Within ML-r²SCAN, the (010) surface of HfGeO4 (Pmc21) is found to have a VBM depth below vacuum of 8.10 eV.
The (100) surface of TaCl4 (C2/m) was studied in ML-r²SCAN, where its VBM depth below vacuum equals 6.32 eV.
Within ML-r²SCAN, the (100) surface of NbO(PO4) (Pnma) is found to have a VBM depth below vacuum of 9.01 eV.
The (1 0 0) surface of Fe$_2$(NH$_2$)F$_3$ (C2, #5) was studied in ML-r²SCAN, where its VBM depth below vacuum equals 3.54 eV.